Estimated by a model fitted to DFT

Calculations on migration of the palladium interstitial in corundum aluminum oxide in R-3c, no. 167 (singly positive) with estimated r2SCAN yield a migration barrier of 1.98 eV.
Calculations on a boron–strontium defect pair (B_Hf–Sr_Hf) in monoclinic hafnia with estimated HSE06 (remark: shallow levels aren't counted) yield a (0/-) acceptor level above the valence band of 0.85 eV.
Calculations on a calcium–potassium defect pair (Ca_B–K_i) in zinc-blende boron nitride with estimated HSE06 yield an Eb (positive means attraction) for Ca_B′ + K_i^• ⇌ (Ca_B-K_i)^× of 1.25 eV.
With estimated HSE06, we obtain for migration of the copper interstitial in α-quartz silica in P3221, no. 154 (singly negative) a migration barrier of 0.22 eV.
Calculations on migration of the tantalum interstitial in rutile titanium dioxide in P42/mnm, no. 136 (net charge +5) with surrogate HSE06 yield a migration barrier of 1.31 eV.
Calculations on In migration by the interstitial mechanism in CdTe in F-43m (zinc-blende, charge +3) with ML-r2SCAN yield a migration barrier of 1.04 eV.
Calculations on a phosphorus–nitrogen defect pair (P_Ga–N_i) in zinc-blende gallium arsenide in F-43m, no. 216 with ML-HSE06 (remark: shallow levels aren't counted) yield a (+/-) transition level below the conduction band of 0.18 eV.
Calculations on migration of the hafnium interstitial in zinc-blende gallium antimonide in F-43m, no. 216 (singly positive) with ML-predicted r2SCAN yield a migration barrier of 1.56 eV.
With surrogate HSE06, we obtain for a silicon–nitrogen defect pair (Si_Zr–N_i) in m-zirconium dioxide (remark: shallow levels aren't counted) a (-/2-) double acceptor level above the valence band of 3.67 eV.
With surrogate HSE06, we obtain for an iron–vacancy defect pair (Fe_Ga–V_P) in zinc-blende gallium phosphide in F-43m, no. 216 (remark: shallow levels aren't counted) a (2+/0) transition level above the valence band of 0.4 eV.
Calculations on As on N's site next to interstitial Cl in wurtzite GaN in P63mc with ML-HSE06 yield an Eb (positive means attraction) for As_N^× + Cl_i^× ⇌ (As_N-Cl_i)^× of 0.25 eV.
Calculations on Mg on Hf's site next to a vacancy of Hf in HfZrO4 in Pc (an ordered alloy) with surrogate HSE06 (remark: shallow levels aren't counted) yield a (0/-) acceptor level above the valence band of 1.41 eV.